# Estimates from a network trained on simulations for possibly hypothetical materials

La₂Mg₁₆Ga in R3m / ML-r2SCAN / bulk modulus B: 42 GPa
cubic MgAg (110) on cubic YN (100) / ML-r2SCAN+rVV10 with HSE06 band edges (remark: this method failed a lab check) / ΦBn: -0.2 eV
In0.0625Ga0.9375Sb/Zn0.9375Mg0.0625Te on InAs(001) / ML-HSE06+SOC (remark: this method failed a lab check) / VBM of In₀.₀₆₂₅Ga₀.₉₃₇₅Sb relative to Zn₀.₉₃₇₅Mg₀.₀₆₂₅Te: 0.8 eV
Na₃AlTe₃ in Cmce / ML-r2SCAN+rVV10 / estimated electronic band gap: 2.5 eV